Estimates for ideal, clean interfaces

estimated r²SCAN+rVV10 predicts that cubic Rb2PtCl6(100)/tetragonal TlAlF4(001) has a work of separation (WoS) of 0.22 J/m2. estimated r²SCAN+rVV10 predicts that hexagonal Ru(0001)/cubic InP(111)B (remark: this method failed a lab check: work of separation) has a work of separation (WoS) of 3.66 J/m2. estimated r²SCAN+rVV10 predicts that 4H SiC(10-10)/hexagonal LiO(10-10) has a work of separation (WoS) of 1.27 J/m2. estimated r²SCAN+rVV10 predicts that Pm-3m NiAl(110) on Pm-3m FeCo(110) has a work of separation (WoS) of 4.3 J/m2.